Compound, Symmetry, Case, Method, IP [eV]
ordered Cs0.5Li0.5NH2SO3(10-1), #2, from the bulk band edges, ML-DFT (r2SCAN), 6.81
Tc(OH)F(001), #19, from the bulk band edges, ML-hybrid DFT (HSE06), 5.95
Nb24Al7BO48, R-3, "(10-14) surface, from the bulk band edges", ML-hybrid DFT (HSE06), 4.63
Ca4PoSe3(0001), #166, from the bulk band edges, ML-r2SCAN+rVV10, 5.31
Ba3BN3(110), #123, from the bulk band edges, ML-hybrid DFT (HSE06), 2.28
Hf3MoN6(001), #33, from the bulk band edges, ML-hybrid DFT (HSE06), 6.73
MgCaO2(10-14), #166, from the bulk band edges, ML-DFT (r2SCAN), 4.65
CdBeS2(010), #8, from the bulk band edges, ML-DFT (r2SCAN), 6.17
SnH25C10Br5N4(010), #19, from the bulk band edges, ML-hybrid DFT (HSE06), 6.53
CrAs3O9, P21/c, "(010) surface, from the bulk band edges", ML-hybrid DFT (HSE06), 9.50
BaAg2MnV2O8, P-3, "(10-10) surface, from the bulk band edges", ML-r2SCAN+U, 6.09
Sc17GaIr6O36(231), #1, from the bulk band edges, ML-hybrid DFT (HSE06), 5.52